Neural-network predictions (not calculations):

Crystal, Space group, Case, Theory, Remark, (0/1-) acceptor level above the valence band [eV]
RbAgSe4, P212121, C on Se's site, ML-DD-RSH-CAM, further charges may be stable, 1.84
NaBa2ReN4, "P21/m, #11", interstitial N, ML-HSE06 hybrid DFT, further charges may be stable, 2.18
Cs2UO4, "I4/mmm, #139", Cs vacancy, ML-r2SCAN with HSE06 band edges, further charges may be stable, 0.76
La2Zr2O7, "C2/m, #12", Nb on the Zr site, ML-DD-RSH-CAM, further charges may be stable, 6.39
Y2Si2O7, "C2/m, #12", F on the O site, ML-r2SCAN with HSE06 band edges, further charges may be stable, 5.68
BiGa2S4, "P4/nnc, #126", P on the S site, ML-HSE06 hybrid DFT, further charges may be stable, 0.84
LaV2O6(IO3), "Pbcm, #57", vanadium-on-La antisite defect, ML-DD-RSH-CAM, further charges may be stable, 2.69
Cu2MgSiO4, "Pmn21, #31", Cu-on-Mg antisite defect, ML-r2SCAN with HSE06 band edges, further charges may be stable, 1.37